# Learned estimates of DFT results for materials that may not exist (not calculations)

1. Ba₆Ni₂Ge in Fmmm, No. 69: ML-r²SCAN+rVV10 plasma frequency 2.0 eV